Rough figures, taken from calculations and perturbed at random.

Estimated free energy of segregation to grain boundaries for Bi in Pd at 700 K (approximate r²SCAN): about -0.5 eV.
The approximate HSE06 value of the binding energy (positive if they attract) (between neutral defects) for Cl on O's site next to a vacancy of Zr in monoclinic ZrO2 (P21/c) (remark: Cl_O–v_Zr(0) can rearrange into a lower defect; the host may rearrange around Cl_O–v_Zr(0); Cl_O–v_Zr can rearrange into a lower defect; the host may rearrange around v_Zr(0); v_Zr can rearrange into a lower defect) is about 5.55 eV.
When Ir(111) deposited on SrO-terminated SrTiO3(001) (remark: the interface didn't stay intact; this method failed a lab check: a work of adhesion's change between two substrates) is treated with approximate r2SCAN+rVV10, the work of separation is 1.0 J/m².
We report the approximate HSE06 binding energy (positive if they attract) (between neutral defects) for the (As_Si + Sn_Si) complex in Si as about -0.12 eV.
Result for As on Si's site next to Ge on Si's site in 4H-SiC (P63mc), approximate r²SCAN level, lowest energy found relative to the nearest pair (charge +1, 4.36 Å apart): about 0.2 eV.
In approximate HSE06 with spin–orbit coupling, the hole barrier from the first layer into the second associated with the junction between GaAs and In0.25Al0.75As0.4375P0.5625 grown on GaAs(001) is about 0.7 eV.
For a system consisting of Sr on Hf's site next to Y on Hf's site in HfZrO4 (Pc, an ordered alloy), the approximate PBE0 binding energy (positive if they attract) (Sr_Hf(-2) + Y_Hf(-1) → Sr_Hf–Y_Hf(-3)) is -0.12 eV.
If you need the hole barrier from the lower sheet into the upper for WTe2 on PbI2 (remark: this method failed a lab check: barrier for holes), approximate r2SCAN+rVV10 with HSE06 band edges gives about -1.86 eV.
The predicted energy relative to the main interface site (in place of Si, in the third atomic layer of Si) for indium occupying Ge or Si lattice sites at the interface of Si0.5Ge0.5 on (111)-oriented silicon (sheet concentration of 1.95×10¹⁴ atoms/cm²) (remark: the alloy is an ordered stand-in), using approximate r²SCAN, is 0.2 eV.
Turning to the (Sb_Si + C_i) complex in Si, the approximate r²SCAN transition level above valence band (0/-1) amounts to about 0.97 eV.
Method: approximate r²SCAN; property: unrelaxed work of separation; structure: crystalline Hf3WN4 on amorphous ZrO2 (remark: a learned potential made the glass); value: about 1.47 J/m².
Using approximate r²SCAN, we find that the free energy of segregation to grain boundaries for Au alloyed with Ba (T = 550 K) is about -1.77 eV.
Using approximate r²SCAN, we find that the transition level above valence band (-1/-3) for C on Si's site next to P on Si's site in beta-Si3N4 (P63/m) is 3.8 eV.
The short answer is that the approximate HSE06 binding energy (positive if they attract) (between neutral defects) for Mg on Cu's site next to N on O's site in Cu2O (Pn-3m) (remark: Mg_Cu–N_O(0) has rearranged away from the named sites) is about 2.36 eV.
The value we adopt for the approximate r2SCAN+rVV10 with HSE06 band edges conduction offset (film less substrate) of the cubic ZnFe2O4(100)/orthorhombic Sr3Sn2O7(100) interface is -1.16 eV.
